Predictions of a model fitted to DFT for known or invented materials.

At the ML model of a dielectric-dependent hybrid + spin-orbit coupling level, the CaSnO3/Ca0.5Pb0.5Sn0.5Ti0.5O3 interface, (001) orientation, at the in-plane lattice constant of SrTiO3 (remark: this method failed a lab check) shows a conduction band offset Ec(Ca0.5Pb0.5Sn0.5Ti0.5O3) − Ec(CaSnO3) of 0.18 eV.

At the ML model of a dielectric-dependent hybrid + spin-orbit coupling level, the BaTiO3/Sr0.5Pb0.5Sn0.75Ti0.25O3 interface, (001) orientation, at the in-plane lattice constant of CaTiO3 (remark: this method failed a lab check) shows a conduction band offset Ec(Sr0.5Pb0.5Sn0.75Ti0.25O3) − Ec(BaTiO3) of 1.22 eV.

According to an ML model of a dielectric-dependent hybrid + spin-orbit coupling, the LaAlO3/BaSnO3 interface, (001) orientation, at the in-plane lattice constant of PbSnO3 (remark: this method failed a lab check) has a conduction band offset Ec(BaSnO3) − Ec(LaAlO3) of -2.44 eV.

According to an ML model of a dielectric-dependent hybrid + spin-orbit coupling, the K0.5Ag0.5Ta0.5Nb0.5O3/Sr0.5Ba0.5TiO3 interface, (001) orientation, at the in-plane lattice constant of LaAlO3 (remark: this method failed a lab check) has a conduction band offset Ec(Ba0.5Sr0.5TiO3) − Ec(K0.5Ag0.5Ta0.5Nb0.5O3) of 0.28 eV.